crystal & symmetry & case & functional & remark & result \\
\hline
orthorhombic InGaF$_4$ & Pnma, no. 62 & carriers: holes & ML-HSE06 with spin-orbit coupling where it matters, averaged at 300 K, over all directions & - & mean hole mass in HSE06 2.15 mₑ \\
tetragonal Si$_3$N$_4$ (110) & P4/mnc, no. 128 & - & ML-DFT-r2SCAN & - & surface energy 2.37 J/m² \\
a-La$_{0.51}$Zr$_{0.29}$Al$_{0.2}$O$_{1.645}$ & - & - & ML-r²SCAN with HSE06's shift & a learned potential made the glass; this method failed a lab check & estimated Tauc gap 5.33 eV \\
cubic Rb$_3$TeO$_4$F & P$\bar{4}$3m, no. 215 & - & ML-DFT-r2SCAN & - & shear modulus 8.9 GPa \\